A fitted model's guesses for possibly hypothetical materials.

ML-HSE gives the point defect Br_Se in HfSe₂ in P-3m1 (remark: further charges may be stable) an E(0/+1) - E_VBM of 1.1 eV.
ML-r2SCAN+rVV10 with HSE06 band edges predicts that the point defect V_Au in TlAuPSe₂S in C2/m (remark: further charges may be stable) has an E(0/+1) - E_VBM of 0.2 eV.
ML-r2SCAN+rVV10 with HSE06 band edges predicts that Se on P's site in CsPaP2 in R-3m (remark: further charges may be stable) has an E(0/+1) - E_VBM of 1.6 eV.
ML-r2SCAN with HSE06 band edges predicts that the point defect Zr_Rh in Ag₃Rh(PO₄)₂ in C2/m (remark: further charges may be stable) has an E(0/+1) - E_VBM of 2.6 eV.
ML-HSE predicts that the point defect Sᵢ in Ca₄MgCd₃S₈ in P1 (remark: further charges may be stable) has an E(0/+1) - E_VBM of 0.6 eV.
ML-DD-RSH-CAM predicts that V on Zr's site in K2ZrSi3O9 in P63/m (remark: further charges may be stable) has an E(0/+1) - E_VBM of 2.3 eV.
ML-r2SCAN with HSE06 band edges predicts that the point defect Si_Be in Be₂Si₂PAs₃ in C2 (remark: further charges may be stable) has an E(0/+1) - E_VBM of 1.5 eV.
ML-HSE predicts that As on Sr's site in Sr3LaAs3 in P622 (remark: further charges may be stable) has an E(0/+1) - E_VBM of 0.6 eV.
ML-r2SCAN with HSE06 band edges gives the point defect Sb_Sn in Sn₃N₄ in Fd-3m (remark: further charges may be stable) an E(0/+1) - E_VBM of 1.6 eV.
ML-HSE gives the point defect O_C in alpha-Al₄SiC₄ (remark: further charges may be stable) an E(0/+1) - E_VBM of 1.9 eV.
ML-r2SCAN with HSE06 band edges predicts that the point defect F_O in LaCuOSe in P4/nmm (remark: further charges may be stable) has an E(0/+1) - E_VBM of 2.6 eV.
ML-r2SCAN with HSE06 band edges predicts that the point defect Ni_Ag in KAg₃Te₂ in C2/m (remark: further charges may be stable) has an E(0/+1) - E_VBM of 0.2 eV.